Machine-learning estimates, not calculations

Task: estimate the surrogate r²SCAN+rVV10 result for P6/mmm ScB$_2$(11$\bar{2}$0) on a P3$_1$21 B$_2$O$_3$(01$\bar{1}$1) substrate (remark: this method failed a lab check: work of separation).
Answer: interfacial work of separation 1.6 J/m²

Task: estimate the surrogate r²SCAN+rVV10 result for I4/mcm Mo5Si3(101) on P-3m1 Ta2C(01-11).
Answer: interfacial work of separation 4.5 J/m²

Task: estimate the surrogate r²SCAN+rVV10 result for P4$_2$/n Zr$_3$Si(100) on a Pm$\bar{3}$m YMg(110) substrate.
Answer: interfacial work of separation 2.5 J/m²

Q: What does surrogate r²SCAN+rVV10 give for P6$_3$/mmc NiAs(10$\bar{1}$0) on a Pnnm InS(100) substrate (remark: this method failed a lab check: work of separation)?
A: The interfacial work of separation is 0.2 J/m².